These calculated values have been blurred a little, so none is exact

crystal & system & method & E(+1/0) − E_VBM [eV] \\
\hline
monoclinic HfO2 & nearest-neighbour configuration of an extra H atom between lattice sites and a single W atom replacing Hf & approximate HSE06 & 3.3 \\